Machine-learning estimates, not calculations

cubic TiC(100)/B1 LiF(100); surrogate r²SCAN+rVV10 (remark: this method failed a lab check: work of separation); work of separation per unit area 0.38 J/m^2
Cu3Au-type VIr3(100)/tetragonal SrS2(001); surrogate r²SCAN+rVV10 (remark: this method failed a lab check: work of separation); work of separation per unit area 3.32 J/m^2
delafossite PtCoO2(0001)/rhombohedral BaNiF6(10-10); surrogate r²SCAN+rVV10 (remark: this method failed a lab check: work of separation); work of separation per unit area 1.8 J/m^2
hexagonal MnBi(10-10)/monoclinic Cu2GeS3(010); surrogate r²SCAN+rVV10 (remark: this method failed a lab check: work of separation); work of separation per unit area 0.85 J/m^2
hexagonal Ta2GaC(0001)/zircon-type CaCrO4(110); surrogate r²SCAN+rVV10 (remark: this method failed a lab check: work of separation); work of separation per unit area 2.7 J/m^2
P4mm PbTiO3(100) on Pnma CsPbBr3(010); surrogate r²SCAN+rVV10; work of separation per unit area 0.99 J/m^2
cubic KMgF3(100)/trigonal Mg3Sb2(0001); surrogate r²SCAN+rVV10; work of separation per unit area 0.66 J/m^2
P-43m Cu3NbS4(100) on Pm-3m KMgH3(100); surrogate r²SCAN+rVV10; work of separation per unit area 0.7 J/m^2
cubic Xe(111)/tetragonal BaCu2O2(100); surrogate r²SCAN+rVV10; work of separation per unit area 0.2 J/m^2
Pmmn TaNi3(010) on P-6m2 MoP(10-11); surrogate r²SCAN+rVV10; work of separation per unit area 4.6 J/m^2
P63/mmc PtSn(10-11) on Fd-3m Ti2C(100); surrogate r²SCAN+rVV10; work of separation per unit area 3.16 J/m^2
hexagonal Cd(0001)/orthorhombic ZrTe5(010); surrogate r²SCAN+rVV10; work of separation per unit area 0.37 J/m^2
cubic SrTl(110)/cubic Rb2Se(110); surrogate r²SCAN+rVV10 (remark: this method failed a lab check: work of separation); work of separation per unit area 0.75 J/m^2
rhombohedral LiPb(10-11)/tetragonal YB4(001); surrogate r²SCAN+rVV10; work of separation per unit area 2.98 J/m^2
tetragonal MoB(001)/trigonal SrMg2As2(0001); surrogate r²SCAN+rVV10 (remark: this method failed a lab check: work of separation); work of separation per unit area 1.37 J/m^2
A15 Cr3Si(110)/monoclinic HfS3(001); surrogate r²SCAN+rVV10 (remark: this method failed a lab check: work of separation); work of separation per unit area 3.17 J/m^2
I4/mmm TiAl3(101) on Fm-3m LiF(100); surrogate r²SCAN+rVV10 (remark: this method failed a lab check: work of separation); work of separation per unit area 0.43 J/m^2
orthorhombic PdSe2(001)/cubic NaCl(100); surrogate r²SCAN+rVV10; work of separation per unit area 0.23 J/m^2
rhombohedral Ga2O3(01-12)/trigonal La2O3(01-11); surrogate r²SCAN+rVV10; work of separation per unit area 1.85 J/m^2
P-3m1 AgScSe2(10-12) on Fm-3m Na2S(111); surrogate r²SCAN+rVV10; work of separation per unit area 0.45 J/m^2
cubic GaSb(100)/NaCl-type LiI(100); surrogate r²SCAN+rVV10; work of separation per unit area 0.42 J/m^2
Cd(0001)/PdSi(011) stack; surrogate r²SCAN+rVV10 (remark: this method has passed no lab check, and failed one on pairs that react); interface separation energy 1.58 J/m^2
Pnnm PtGe2(101) on Fm-3m PbSe(110); surrogate r²SCAN+rVV10 (remark: this method failed a lab check: work of separation); work of separation per unit area 0.95 J/m^2
tetragonal MoO2(100)/B2 NdCd(100); surrogate r²SCAN+rVV10; work of separation per unit area 3.42 J/m^2